an ML model of the study of a defect (r2SCAN, against HSE06's band edges) gives an interstitial hydrogen atom in scheelite GeHfO₄ (remark: further charges may be stable) a defect's formation energy in mid-gap, under the growth that favours it of 1.33 eV.
ML-DFT-PBEsol predicts that Hf(OH)₂·H₂O (P1, No. 1) has a shear modulus of 34.6 GPa.
ML-DFT (r2SCAN) predicts that Ag₃Sc₂ (Fdd2, No. 43) has a predicted band gap of 0.00 eV.
ML-r2SCAN+rVV10 gives C₈H₁₀BrN₃O₂ (Cc, No. 9) a bulk modulus of 13.9 GPa.